Estimated by a model fitted to DFT

Task: estimate the ML-predicted r2SCAN+rVV10 result for Pb (111)/PdSi (111) (remark: this method has passed no lab check, and failed one on pairs that react).
Answer: work of separation W<sub>sep</sub> 1.38 J/m2

Task: estimate the ML-predicted r2SCAN+rVV10 result for AgMg (110)/PdCoO<sub>2</sub> (01−12) (remark: this method has passed no lab check, and failed one on pairs that react).
Answer: work of separation W<sub>sep</sub> 2.05 J/m2

Q: What does ML-predicted r2SCAN+rVV10 give for P63/mmc Nb2AlC(0001) on I-42d AgGaSe2(103) (remark: this method failed a lab check: work of separation)?
A: The work of separation W<sub>sep</sub> is 3.08 J/m2.

Task: estimate the ML-predicted r2SCAN+rVV10 result for NbRh<sub>3</sub> (100)/Ti<sub>5</sub>Si<sub>3</sub> (0001).
Answer: work of separation W<sub>sep</sub> 4.75 J/m2

Task: estimate the ML-predicted r2SCAN+rVV10 result for YH<sub>2</sub> (111)/FeSe<sub>2</sub> (010) (remark: this method failed a lab check: work of separation).
Answer: work of separation W<sub>sep</sub> 1.57 J/m2

Task: estimate the ML-predicted r2SCAN+rVV10 result for HfW<sub>2</sub> (110)/BeSe (110) (remark: this method failed a lab check: work of separation).
Answer: work of separation W<sub>sep</sub> 2.13 J/m2

Q: What does ML-predicted r2SCAN+rVV10 give for ScTe (10-13)/RbYS<sub>2</sub> (0001) (remark: this method failed a lab check: work of separation)?
A: The work of separation W<sub>sep</sub> is 0.21 J/m2.

Task: estimate the ML-predicted r2SCAN+rVV10 result for LaPd<sub>3</sub> (110)/V<sub>2</sub>AlC (10-10).
Answer: work of separation W<sub>sep</sub> 2.86 J/m2

Q: What does ML-predicted r2SCAN+rVV10 give for WN (10-10)/MgGeP<sub>2</sub> (101) (remark: this method failed a lab check: work of separation)?
A: The work of separation W<sub>sep</sub> is 1.01 J/m2.

Q: What does ML-predicted r2SCAN+rVV10 give for YSb (100)/Bi<sub>2</sub>OS<sub>2</sub> (001) (remark: this method failed a lab check: work of separation)?
A: The work of separation W<sub>sep</sub> is 0.65 J/m2.

Task: estimate the ML-predicted r2SCAN+rVV10 result for Co<sub>2</sub>FeAl (111)/BaZnO<sub>2</sub> (10-10) (remark: this method failed a lab check: work of separation).
Answer: work of separation W<sub>sep</sub> 2.05 J/m2

Task: estimate the ML-predicted r2SCAN+rVV10 result for Mo (100)/RuAs<sub>2</sub> (101) (remark: this method failed a lab check: work of separation).
Answer: work of separation W<sub>sep</sub> 4.2 J/m2

Task: estimate the ML-predicted r2SCAN+rVV10 result for Cr(110) on Nb2O5(110) (B-type pentoxide structure) (remark: this method failed a lab check: a work of adhesion's change between two substrates).
Answer: work of separation W<sub>sep</sub> 1.86 J/m2

Q: What does ML-predicted r2SCAN+rVV10 give for Pt (100)/AgScO<sub>2</sub> (01-12) (remark: this method failed a lab check: work of separation)?
A: The work of separation W<sub>sep</sub> is 1.78 J/m2.

Task: estimate the ML-predicted r2SCAN+rVV10 result for NaYS<sub>2</sub> (0001)/LaNbO<sub>4</sub> (22-1).
Answer: work of separation W<sub>sep</sub> 0.53 J/m2

Task: estimate the ML-predicted r2SCAN+rVV10 result for Fd-3m Ti2C(100) on I-4m2 KGa3(112) (remark: this method failed a lab check: work of separation).
Answer: work of separation W<sub>sep</sub> 2.1 J/m2

Task: estimate the ML-predicted r2SCAN+rVV10 result for CuAu (110)/Mo (110).
Answer: work of separation W<sub>sep</sub> 4.06 J/m2

Q: What does ML-predicted r2SCAN+rVV10 give for Tb (10-10)/MgAl<sub>2</sub>C<sub>2</sub> (0001) (remark: this method failed a lab check: work of separation)?
A: The work of separation W<sub>sep</sub> is 2.16 J/m2.

Q: What does ML-predicted r2SCAN+rVV10 give for LiPd (10-10)/RbTmS<sub>2</sub> (0001) (remark: this method failed a lab check: work of separation)?
A: The work of separation W<sub>sep</sub> is 0.38 J/m2.

Q: What does ML-predicted r2SCAN+rVV10 give for Cd (0001)/HfSi (210) (remark: this method has passed no lab check, and failed one on pairs that react)?
A: The work of separation W<sub>sep</sub> is 1.48 J/m2.

Task: estimate the ML-predicted r2SCAN+rVV10 result for Cu<sub>3</sub>TaS<sub>4</sub> (110)/CuGaS<sub>2</sub> (110).
Answer: work of separation W<sub>sep</sub> 0.78 J/m2

Task: estimate the ML-predicted r2SCAN+rVV10 result for I-4 Cu2ZnGeTe4(100) on Fm-3m NiO(100).
Answer: work of separation W<sub>sep</sub> 0.62 J/m2

Task: estimate the ML-predicted r2SCAN+rVV10 result for WN (0001)/Zn (0001).
Answer: work of separation W<sub>sep</sub> 3.61 J/m2

Task: estimate the ML-predicted r2SCAN+rVV10 result for KYS<sub>2</sub> (10-14)/orthorhombic SrZrO<sub>3</sub> (101).
Answer: work of separation W<sub>sep</sub> 1.57 J/m2

Task: estimate the ML-predicted r2SCAN+rVV10 result for NbO (100)/Bi (01-12).
Answer: work of separation W<sub>sep</sub> 2.1 J/m2

Q: What does ML-predicted r2SCAN+rVV10 give for Rh<sub>2</sub>P (111)/Ta<sub>2</sub>Si (211)?
A: The work of separation W<sub>sep</sub> is 3.64 J/m2.

Task: estimate the ML-predicted r2SCAN+rVV10 result for NaNO<sub>3</sub> (0001)/InF<sub>3</sub> (0001).
Answer: work of separation W<sub>sep</sub> 0.4 J/m2

Task: estimate the ML-predicted r2SCAN+rVV10 result for CdSnP<sub>2</sub> (110)/KMgH<sub>3</sub> (110).
Answer: work of separation W<sub>sep</sub> 1.02 J/m2

Task: estimate the ML-predicted r2SCAN+rVV10 result for TiRe (111)/NaF (100) (remark: this method failed a lab check: work of separation).
Answer: work of separation W<sub>sep</sub> 0.7 J/m2

Q: What does ML-predicted r2SCAN+rVV10 give for InTe (111)/AgGaTe<sub>2</sub> (101) (remark: this method failed a lab check: work of separation)?
A: The work of separation W<sub>sep</sub> is 0.6 J/m2.

Q: What does ML-predicted r2SCAN+rVV10 give for V<sub>2</sub>AlC (0001)/CdZnTe<sub>2</sub> (100) [zincblende (110)] (remark: this method failed a lab check: work of separation)?
A: The work of separation W<sub>sep</sub> is 2.24 J/m2.

Task: estimate the ML-predicted r2SCAN+rVV10 result for BaSrTi<sub>2</sub>O<sub>6</sub> (100) [perovskite (110)]/BiAlO<sub>3</sub> (11-20).
Answer: work of separation W<sub>sep</sub> 3.03 J/m2